Estimates for ideal, clean interfaces

At the ML-predicted r²SCAN+rVV10 level, LuRh2(110) (Fd-3m) covered by YNi2(100) (Fd-3m) shows a separation work of 3.56 J/m2.

At the ML-predicted r²SCAN+rVV10 level, Mg(0001) (P63/mmc) covered by Ti3Al(20-21) (P63/mmc) shows a separation work of 2.42 J/m2.

At the ML-predicted r²SCAN+rVV10 level, Fm-3m Au(111) on Cmcm ScGe2(021) shows a separation work of 2.08 J/m2.

According to ML-predicted r²SCAN+rVV10, TaSe3(10-1) (P21/m) covered by Hf(10-10) (P63/mmc) has a separation work of 2.3 J/m2.

At the ML-predicted r²SCAN+rVV10 level, AlSb(111)B (F-43m) covered by BN(111)B (F-43m) shows a separation work of 2.24 J/m2.

According to ML-predicted r²SCAN+rVV10, Fd-3m YPt2(100) on R-3m B13C2(01-12) has a separation work of 4.15 J/m2.

At the ML-predicted r²SCAN+rVV10 level, Ca3SiO(100) (Pnma) covered by Li3Sb(110) (Fm-3m) shows a separation work of 0.86 J/m2.

At the ML-predicted r²SCAN+rVV10 level, MgAg(100) (Pm-3m) covered by Mn3Ga(001) (I4/mmm) shows a separation work of 2.37 J/m2.

At the ML-predicted r²SCAN+rVV10 level, NiTiO3(0001) (R-3) covered by RbLaS2(0001) (R-3m) shows a separation work of 0.77 J/m2.

According to ML-predicted r²SCAN+rVV10, MoO2(101) (P42/mnm) covered by NbSi2(0001) (P6222) has a separation work of 2.67 J/m2.

At the ML-predicted r²SCAN+rVV10 level, the interface between Pt3Sn(111) and Mo2N(001) (remark: this method has passed no lab check, and failed one on pairs that react) shows an ideal work of separation (W_sep) of 3.18 J/m2.

At the ML-predicted r²SCAN+rVV10 level, the interface between Pt3Sn(111) and diamond-structured C(001) (remark: this method failed its lab check) shows an ideal work of separation (W_sep) of 3.09 J/m2.

At the ML-predicted r²SCAN+rVV10 level, LiNbO3(11-20) (R3c) covered by NiSi2(110) (Fm-3m) (remark: this method failed a lab check: work of separation) shows a separation work of 1.18 J/m2.

At the ML-predicted r²SCAN+rVV10 level, P63mc ZnO(10-10) on Fdd2 PdF4(010) shows a separation work of 1.31 J/m2.

According to ML-predicted r²SCAN+rVV10, the interface between Al(001) and ZrN(110) (remark: this method has passed no lab check, and failed one on pairs that react) has an ideal work of separation (W_sep) of 2.98 J/m2.

According to ML-predicted r²SCAN+rVV10, NaCl(110) (Fm-3m) covered by BaNbO3(110) (Pm-3m) (remark: this method failed a lab check: work of separation) has a separation work of 1.08 J/m2.